These calculated values have been blurred a little, so none is exact.

In the case of the Sn(C)–Ge(C) center in cubic diamond (C) (remark: Ge_C–Sn_C(0) may not be converged), the binding energy (positive if they attract) (between neutral defects) from approximate HSE is -3.8 eV.
Note on the Zr(In)–F(O) center in cubic In2O3: binding energy (positive if they attract) (between neutral defects) with approximate HSE is -0.4 eV.
In this work, the binding energy (positive if they attract) (between neutral defects) for the Vac(O)–Sc(Zr) center in monoclinic ZrO2 at the approximate HSE level is 3.5 eV.
The binding energy (positive if they attract) (between neutral defects) that approximate HSE assigns to the N(Se)–Al(Zn) center in zinc-blende ZnSe (F-43m) is 3.5 eV.
Result for P on S's site next to P on S's site in 2H-MoS2 (P63/mmc) (remark: P_S–P_S(0) has its parts in two layers), approximate HSE level, binding energy (positive if they attract) (between neutral defects): about 0.63 eV.
This section concerns the O(N)–C(N) center in 2H-AlN, whose binding energy (positive if they attract) (between neutral defects) in approximate HSE is 4.3 eV.
In the approximate HSE description of the H(i)–Mg(Si) center in 4H-SiC (P63mc), the binding energy (positive if they attract) (between neutral defects) is about 3.78 eV.
